ML estimates for possibly hypothetical materials (not first-principles results)

| crystal | space group | functional | bulk modulus [GPa] |
|---|---|---|---|
| NaBe₂BiMn₂O₈ | Cmc2₁ | ML-r²SCAN+U | 158 |
| NiReAsO₇ | P3̄ | ML-r²SCAN+U | 56 |
| BaIn₃Ge | I4mm | ML-r²SCAN | 43.4 |
| Ga₄Si | I4̄ | ML-r²SCAN | 63 |